{"formula": "KBrF2", "sg": "#166", "xc": "ML-DFT (r2SCAN)", "hole density of states mass [m_e]": 7}
{"formula": "TlSeO2F", "sg": "#11", "xc": "ML-r2SCAN+rVV10", "hole density of states mass [m_e]": 2.5}
{"formula": "Ba2Mg(BO3)2", "sg": "#166", "xc": "ML-DFT (r2SCAN)", "hole density of states mass [m_e]": 2.6}
{"formula": "Sr4RuTeO8", "sg": "Cmmm", "xc": "ML-DFT (r2SCAN)", "hole density of states mass [m_e]": 5}
{"formula": "K2Fe3Br8", "sg": "#148", "xc": "ML-r2SCAN+U", "hole density of states mass [m_e]": 12}
{"formula": "UIn2O6", "sg": "C2/c", "xc": "ML-r2SCAN+rVV10", "hole density of states mass [m_e]": 5}
{"formula": "SrCuTiTe3", "sg": "#63", "xc": "ML-r2SCAN+rVV10", "hole density of states mass [m_e]": 3.2}
{"formula": "Mg14NiCoO16", "sg": "#47", "xc": "ML-r2SCAN+U", "hole density of states mass [m_e]": 8}
{"formula": "Yb2SeSO6F2", "sg": "P21/c", "xc": "ML-DFT (r2SCAN)", "hole density of states mass [m_e]": 12}
{"formula": "Bi15H17ClCuN2O2", "sg": "P-1", "xc": "ML-r2SCAN+rVV10", "hole density of states mass [m_e]": 2.0}
{"formula": "As4PH19C11O4", "sg": "#81", "xc": "ML-r2SCAN+rVV10", "hole density of states mass [m_e]": 10}
{"formula": "Ba3MgPuO6", "sg": "#167", "xc": "ML-DFT (r2SCAN)", "hole density of states mass [m_e]": 14}